# Machine-learning estimates for known or invented materials

[ML-HSE06] AsOScZn [P3m1]: estimated Eg (direct) = 1.92 eV
[ML-r²SCAN+rVV10] CoO6SbTi [Pc]: estimated Eg (direct) = 1.07 eV
[ML-GW (G0W0 from HSE06)] Ag2HgSTe3Zr [R3]: estimated Eg (direct) = 1.87 eV
[ML-r²SCANh] Ag3Se4Ta [P-43m]: estimated Eg (direct) = 2.95 eV
[ML-r²SCAN+U] Mn6Ba17O32 [P-1]: estimated Eg (direct) = 1.29 eV
[ML-HSE06] CsS2Y [P6_3/mmc]: estimated Eg (direct) = 3.71 eV
[ML-r²SCAN] ClF3NaSb [Pbca]: estimated Eg (direct) = 5.03 eV
[ML-r²SCAN] SrTa(PO4)2 [C2/m]: estimated Eg (direct) = 0.94 eV